Surrogate-model predictions

Crystal; Method; Remark; Work of separation W_sep [J/m2]
Cr5B3(001) deposited on LiTa3O8(110); ML-r2SCAN+rVV10; this method failed a lab check: work of separation; 2.44
Mg(0001) deposited on MgCl2(0001); ML-r2SCAN+rVV10; this method failed a lab check: work of separation; 0.12
YOF(0001) deposited on GeSb2Te4(0001); ML-r2SCAN+rVV10; -; 0.24
Pm-3m ZrRh3(100) on I-4 ZnAl2Se4(100); ML-r2SCAN+rVV10; this method failed a lab check: work of separation; 2.22
AgInS2(110) deposited on Ba2MgWO6(110); ML-r2SCAN+rVV10; -; 0.68
UO3(100) deposited on ZnAl2Te4(100); ML-r2SCAN+rVV10; -; 0.73
Li(100) deposited on Ba3SnO(100); ML-r2SCAN+rVV10; -; 1.08
ScPt3(110) deposited on rhombohedral CuAlO2(01-12); ML-r2SCAN+rVV10; this method failed a lab check: work of separation; 1.58
PtCoO2(0001) deposited on TaN(10-10) [P-62m]; ML-r2SCAN+rVV10; -; 5.87
Ta(110) deposited on CdTe(111)B; ML-r2SCAN+rVV10; this method failed a lab check: work of separation; 2.26
ZrTe3(10-1) deposited on ZrTe(10-10); ML-r2SCAN+rVV10; -; 0.49
LaBi(100) deposited on Zr5Ge3(10-10); ML-r2SCAN+rVV10; -; 2.02
TiTc(100) deposited on Y4C5(100); ML-r2SCAN+rVV10; -; 2.36
Cu3Au(100) deposited on Hf5Ge3(10-10); ML-r2SCAN+rVV10; -; 3.74
Mo3B2(201) deposited on PtGe2(010); ML-r2SCAN+rVV10; -; 3.13
PrCd(100) deposited on YSi(111); ML-r2SCAN+rVV10; -; 1.83
R-3m As(0001) on Im-3m Fe(100); ML-r2SCAN+rVV10; -; 2.07
TiAlN2(001) [rock salt (100)] deposited on PdS(001); ML-r2SCAN+rVV10; this method failed a lab check: work of separation; 2.61
Au2O3(010) deposited on Cs2PbCl6(110); ML-r2SCAN+rVV10; -; 0.67
Pd3Sn(100) deposited on K3OI(100); ML-r2SCAN+rVV10; this method failed a lab check: work of separation; 1.25
Pt3Sn(111) in contact with Ti-ended Ti3AlC2(0001); ML-r2SCAN+rVV10; this method has passed no lab check, and failed one on pairs that react; 4.98
HfGe2(010) deposited on Ho2O2Se(01-11); ML-r2SCAN+rVV10; this method failed a lab check: work of separation; 1.58
Fm-3m InTe(100) on P6/mmm MgB2(10-11); ML-r2SCAN+rVV10; -; 1.32
hexagonal C(0001) deposited on NbTe2(20-1); ML-r2SCAN+rVV10; -; 0.35